| crystal | space group | theory | result |
|---|---|---|---|
| WScGeC | P63mc | ML-r2SCAN meta-GGA | lowest plasmon energy ħω_pl 19.7 eV |
| YCr2As3 | R-3c, rhombohedral | ML-r²SCAN+rVV10 | imaginary part of the dielectric constant at a wavelength of 633 nm 14.3 |
| Sr5Ta4O15 | P-3m1, trigonal | ML-r2SCAN meta-GGA | electron Fröhlich parameter αe 3.8 |
| Co3Pt4Sn | P4/mmm, tetragonal | ML-r2SCAN meta-GGA | saturation magnetization 0.660 T |